Cr₅Mo₄Ru [P4/mmm], Mo_Cr + Cr_Mo antisite pair, charge: 0 / ML-r2SCAN / total energy change on exchanging the positions of two nearby atoms -0.18 eV
CaSn₂O₅ [C2/c], Ca_Sn + Sn_Ca antisite pair, charge: 0 / ML-r2SCAN / total energy change on exchanging the positions of two nearby atoms 2.09 eV
GeSb₄Se₇ [P3̄m1], Ge_Sb + Sb_Ge antisite pair, charge: 0 / ML-r2SCAN+rVV10 / total energy change on exchanging the positions of two nearby atoms 0.00 eV
MgZnS₂ [R3m], Zn_Mg + Mg_Zn antisite pair, charge: 0 / ML-r2SCAN / total energy change on exchanging the positions of two nearby atoms -0.12 eV